# ML estimates for materials that may not exist (not first-principles results)

cubic MnAl₃Ga₃FeNi (F4̄3m, #216) was studied in ML-r2SCAN, where its bulk modulus equals 104 GPa.